ML-r²SCAN shifted to the HSE06 gap gives Lu2GeWO8 in P-1, triclinic a birefringence in the long-wavelength limit of 0.104.
ML-r²SCAN shifted to the HSE06 gap predicts that ordered K0.5Na0.5YSe2 in Cmcm, orthorhombic has a birefringence in the long-wavelength limit of 0.063.
ML-r²SCAN shifted to the HSE06 gap predicts that CaZnOS in Pbca, orthorhombic has a birefringence in the long-wavelength limit of 0.068.
ML-r²SCAN+U+rVV10 shifted to the HSE06 gap predicts that Pb2SrI6 in C2/m, monoclinic has a birefringence in the long-wavelength limit of 0.065.
ML-r²SCAN+rVV10 shifted to the HSE06 gap predicts that Rb6CaBr8 in R-3, rhombohedral has a birefringence in the long-wavelength limit of 0.0023.
ML-r²SCAN+rVV10 shifted to the HSE06 gap predicts that C10H12CsCl7O3 in P-1, triclinic has a birefringence in the long-wavelength limit of 0.088.
ML-r²SCAN shifted to the HSE06 gap predicts that ZnSO3 in P21/c, monoclinic has a birefringence in the long-wavelength limit of 0.087.
ML-r²SCAN shifted to the HSE06 gap predicts that Ca3Al2GeSi3O13F2 in P-1, triclinic has a birefringence in the long-wavelength limit of 0.0238.
ML-r²SCAN shifted to the HSE06 gap predicts that Ag2MgSiS4 in P-42m has a birefringence in the long-wavelength limit of 0.076.
ML-r²SCAN+rVV10 shifted to the HSE06 gap predicts that C18H12N2O4Zn in P-1, triclinic has a birefringence in the long-wavelength limit of 0.41.
ML-r²SCAN shifted to the HSE06 gap gives Sr7GeO4(BO3)3Br in P63mc, hexagonal a birefringence in the long-wavelength limit of 0.0063.
ML-r²SCAN shifted to the HSE06 gap predicts that NaBeB2Sb3 in P4/nmm has a birefringence in the long-wavelength limit of 0.48.
ML-r²SCAN+rVV10 shifted to the HSE06 gap predicts that Al2GeBr8 in C2/m, monoclinic has a birefringence in the long-wavelength limit of 0.091.
ML-r²SCAN+rVV10 shifted to the HSE06 gap gives C10H17Cl5OHfGe2 in P-1, triclinic a birefringence in the long-wavelength limit of 0.066.
ML-r²SCAN shifted to the HSE06 gap gives Na2Ga2S7 in C2/c, monoclinic a birefringence in the long-wavelength limit of 0.177.
ML-r²SCAN+rVV10 shifted to the HSE06 gap gives Ca4Si3IBrN6 in R-3m, rhombohedral a birefringence in the long-wavelength limit of 0.028.
ML-r²SCAN shifted to the HSE06 gap predicts that Ce4FeCu3Te3SN4 in P-1, triclinic has a birefringence in the long-wavelength limit of 0.29.
ML-r²SCAN shifted to the HSE06 gap predicts that CaIn2O4 in P4122, tetragonal has a birefringence in the long-wavelength limit of 0.0032.
ML-r²SCAN+U shifted to the HSE06 gap predicts that CdMoF6 in I-4c2 has a birefringence in the long-wavelength limit of 0.0172.
ML-r²SCAN shifted to the HSE06 gap gives ScSi16AgS32O2 in C2, monoclinic a birefringence in the long-wavelength limit of 0.053.
ML-r²SCAN shifted to the HSE06 gap predicts that K2Th(PO4)2 in P21/c, monoclinic has a birefringence in the long-wavelength limit of 0.0162.
ML-r²SCAN shifted to the HSE06 gap predicts that InMgO3 in R-3 has a birefringence in the long-wavelength limit of 0.237.
ML-r²SCAN+rVV10 shifted to the HSE06 gap gives Rb3Tl2InCl6 in C2/m, monoclinic a birefringence in the long-wavelength limit of 0.0059.
ML-r²SCAN shifted to the HSE06 gap predicts that SrGeV2O8 in P-3 has a birefringence in the long-wavelength limit of 0.038.
ML-r²SCAN+U shifted to the HSE06 gap predicts that NpPaNbO6 in P-1, triclinic has a birefringence in the long-wavelength limit of 0.29.
ML-r²SCAN+rVV10 shifted to the HSE06 gap predicts that In2Te5 in C2/c, monoclinic has a birefringence in the long-wavelength limit of 0.79.
ML-r²SCAN+U shifted to the HSE06 gap predicts that SrCrSn(VO4)3 in R-3 has a birefringence in the long-wavelength limit of 0.029.
ML-r²SCAN+rVV10 shifted to the HSE06 gap predicts that C12H20CuN12Na2O18 in P-1, triclinic has a birefringence in the long-wavelength limit of 0.264.
ML-r²SCAN shifted to the HSE06 gap with spin–orbit coupling gives Rb2BaYInBr2Cl6 in P-1, triclinic a birefringence in the long-wavelength limit of 0.035.
ML-r²SCAN+rVV10 shifted to the HSE06 gap predicts that C16H16HgF2O8S2 in P-1 has a birefringence in the long-wavelength limit of 0.31.
ML-r²SCAN shifted to the HSE06 gap predicts that AgSr3Be3(BO3)3F4 in R3m, rhombohedral has a birefringence in the long-wavelength limit of 0.0265.
ML-r²SCAN+rVV10 shifted to the HSE06 gap predicts that ordered K0.5Na0.5SnCl3 in R3, rhombohedral has a birefringence in the long-wavelength limit of 0.0232.